Estimates for ideal, clean interfaces

1. Zr5Si3(10-10)/Hf3Ge2(100) junction: ML-predicted r2SCAN+rVV10 work of separation 3.3 J/m²
2. Pd(111)/GaSe(0001) [P63/mmc] junction: ML-predicted r2SCAN+rVV10 (remark: this method failed a lab check: work of separation) work of separation 1 J/m²
3. Ta2N(11-2-1)/CaMg2Bi2(10-11) junction: ML-predicted r2SCAN+rVV10 (remark: this method failed a lab check: work of separation) work of separation 1.3 J/m²
4. PtSn(10-11)/Fe3Al2Si3(001) junction: ML-predicted r2SCAN+rVV10 (remark: this method failed a lab check: work of separation) work of separation 3.4 J/m²